crystal; symmetry; case; functional; remark; result
amorphous Ga83Mg17 oxide; -; -; ML-DFT (r2SCAN); a learned potential made the glass; formation energy per atom (ΔEf) -2.33 eV atom⁻¹
AlP₀.₆₂₅As₀.₃₇₅/GaAs heterojunction, coherently strained to (001)-oriented GaAs₀.₇₅Sb₀.₂₅; -; -; ML-HSE06 with spin–orbit coupling; this method failed a lab check; Ev(first layer) - Ev(second layer) -0.74 eV
a-Ga₀.₇₅B₀.₂₅O₀.₃₅₈N₀.₇₆₁; -; -; ML-r2SCAN+rVV10; a learned potential made the glass; Young's modulus 135 GPa
Cmcm Hf3AlN(010) on F-43m BAs(110); -; -; ML-r2SCAN+rVV10 with HSE06 band edges; this method failed a lab check; Ec − EF at the interface 1.31 eV
HfTi₄Ir; C2/m; (100) surface plane; ML-DFT (r2SCAN); -; work function 3.67 eV
Sn₂S₃ (001) (Pnma) contacted by Hf (0001) (P6₃/mmc); -; -; ML-r2SCAN+rVV10 with HSE06 band edges; this method failed a lab check; Ec − EF at the interface 0.57 eV
Na8Fe4Se5O5; P21/c; (001) surface; ML-r2SCAN+U; -; ionization potential 4.32 eV
NbCoPd; Cmcm; -; ML-DFT (r2SCAN); -; resistivity ρ at 300 K 36.8 μΩ cm
Ti₆ZnGa; Pmm2; -; ML-DFT (r2SCAN); -; modulus of elasticity in shear 57 GPa
Hf₄Al₃SiNi₂; I4̄; -; ML-DFT (r2SCAN); -; plasma energy 2.20 eV
GeP; C2/m; C on P's site; ML-r2SCAN+rVV10 with HSE06 band edges; further charges may be stable; E(0/1-) - E_VBM 0.16 eV
a-Si₁₇Sb₂₅S₅₈ (at.%); -; -; an ML model of a learned potential; -; density ρ 2.95 g cm⁻³
BiMnF6; C2/m; -; ML-r2SCAN+U; -; estimated Eg 1.67 eV
TlBi₃Se₂I₆; Pc; -; ML-r2SCAN+rVV10; -; formation energy from the elements -0.50 eV atom⁻¹
TiS₂ contact to WSSe monolayer (S side down); -; -; ML-r2SCAN+rVV10 with HSE06 band edges; this method failed a lab check; Ec − EF at the interface 1.69 eV
β-In₀.₅Al₀.₅GaO₃/β-In₀.₂₅Al₀.₇₅GaO₃ heterojunction, coherently strained to (2̄01)-oriented β-Al₀.₅In₀.₅GaO₃; -; -; an ML model of a dielectric-dependent hybrid with spin–orbit coupling; this method failed a lab check; Ev(first layer) - Ev(second layer) 0.28 eV
NdAlO₃ (neodymium aluminate); R3̄; (077̄2) surface plane, from the bulk band edges; ML-DFT (r2SCAN); 4f levels left out; ionization potential 6.35 eV
a-(SiO₂)₀.₆₁₁(B₂O₃)₀.₂₃₆(P₂O₅)₀.₁₅₃; -; -; ML-r2SCAN with HSE06's shift; "a learned potential made the glass; this method failed a lab check"; estimated band gap energy by the Tauc method 7.84 eV
Nb₃Mn₃C; P2/m; -; ML-DFT (r2SCAN); -; compression modulus 143 GPa
ZnF₂ (110) (P4₂/mnm) contacted by NiS (101̄1) (R3m); -; -; ML-r2SCAN+rVV10 with HSE06 band edges; this method failed a lab check; Ec − EF at the interface 1.53 eV
ZnSnF₄; Pnna; -; ML-DFT (r2SCAN); without LO-TO splitting; highest Γ-point phonon frequency 503 cm^-1
LiSrFeF₆; P2₁/c; -; ML-r2SCAN+U and HSE06; -; static dielectric constant 8.2
a-Hf₁₁Te₄₁Se₄₂S₆ (at.%); -; -; ML-r2SCAN with HSE06's shift; "a learned potential made the glass; this method failed a lab check"; estimated band gap energy by the Tauc method 0.86 eV
SmSI (0001) (R3̄m) contacted by TiAl (110) (P4/mmm); -; -; ML-r2SCAN+rVV10 with HSE06 band edges; "this method failed a lab check; 4f levels left out"; Ec − EF at the interface 0.33 eV